Neural-network predictions for known or invented materials (not simulated directly).

Sr$_{2}$AgNpO$_{6}$ (Pna2$_{1}$), neutral vacancy on the O sublattice (V$_\text{O}$), O-rich limit by ML-DFT-r2SCAN => defect formation energy 1.92 eV
Mn2ZrTiO6 (P4mm), neutral O vacancy, O-rich by ML-r²SCAN+U => defect formation energy 5.57 eV
La$_{4}$O$_{4}$S$_{3}$ (Amm2), neutral vacancy on the O sublattice (V$_\text{O}$), O-rich limit by ML-DFT-r2SCAN => defect formation energy 6.77 eV
Ba$_{2}$SnMo$_{2}$N$_{4}$ (I4/mmm), neutral vacancy on the N sublattice (V$_\text{N}$), N-rich limit by ML-DFT-r2SCAN => defect formation energy 1.84 eV
Hf$_{6}$IrIn$_{2}$ (P-62m), neutral vacancy on the Hf sublattice (V$_\text{Hf}$), Hf-rich limit by ML-DFT-r2SCAN => defect formation energy 2.56 eV
SiSnTe2Se2 (P-3m1), neutral Si vacancy, Si-rich by ML-r²SCAN+rVV10 => defect formation energy 1.44 eV
InRh (Pm-3m), neutral vacancy on the Rh sublattice (V$_\text{Rh}$), Rh-rich limit by ML-DFT-r2SCAN => defect formation energy 0.54 eV
C14H13Ta5OZn (P-1), neutral H vacancy, H-rich by ML-r²SCAN+rVV10 => defect formation energy 1.48 eV
V$_{2}$IrN (R-3m), neutral vacancy on the N sublattice (v$_\text{N}$), N-rich limit by ML-DFT-r2SCAN => defect formation energy 2.74 eV
Co2AsP3 (P21), neutral P vacancy, P-rich by ML-r²SCAN+rVV10 => defect formation energy 2.77 eV
Ag2HgSiTe3S (Cm), neutral S vacancy, S-rich by ML-r²SCAN+rVV10 => defect formation energy 1.93 eV
Na$_{4}$Si$_{2}$Te$_{5}$ (P-1), neutral vacancy on the Te sublattice (V$_\text{Te}$), Te-rich limit by ML-r²SCAN+rVV10 => defect formation energy 1.68 eV